Predictions of a model fitted to DFT for real and hypothetical materials:

Q: What does an ML model of a dielectric-dependent hybrid+SOC give for the junction between Ba<sub>x</sub>Sr<sub>1−x</sub>ZrO<sub>3</sub> (x = 0.5) and KNbO<sub>3</sub> (substrate: LaInO<sub>3</sub>(001)) (remark: this method failed a lab check)?
A: The electron barrier from the first layer into the second is -2.26 eV.

Q: What does an ML model of a dielectric-dependent hybrid+SOC give for CaSnO3/PbSnO3 on K0.5Ag0.5NbO3(001) (remark: this method failed a lab check)?
A: The electron barrier from the first layer into the second is -0.45 eV.